Estimates for ideal, clean interfaces

[ML-r²SCAN+rVV10] Cu2CdGeSe4(001) (I-42m)/K3OI(100) (Pm-3m) interface: W_sep = 0.7 J/m²
[ML-r²SCAN+rVV10] BAs(110) (F-43m)/CaWO4(112) (I41/a) interface: W_sep = 0.6 J/m²
[ML-r²SCAN+rVV10] Nb2Se(100) (C2/m)/NbP(101) (I41md) interface: W_sep = 2.1 J/m²
[ML-r²SCAN+rVV10] P63/mmc Ti(10-11) on I41md NbAs(103): W_sep = 4 J/m²
[ML-r²SCAN+rVV10] Au(110) (Fm-3m)/SiO2(100) (P41212) interface (remark: this method failed a lab check: work of separation): W_sep = 1.7 J/m²
[ML-r²SCAN+rVV10] Sn(100) (I41/amd)/AlTi4N3(0001) (P63/mmc) interface: W_sep = 3.5 J/m²
[ML-r²SCAN+rVV10] I4/mmm MoSi2(110) on F-43m GaP(110) (remark: this method failed a lab check: work of separation): W_sep = 1.6 J/m²
[ML-r²SCAN+rVV10] P21212 Pd7Se4(010) on Pm-3m YAg(100): W_sep = 3.8 J/m²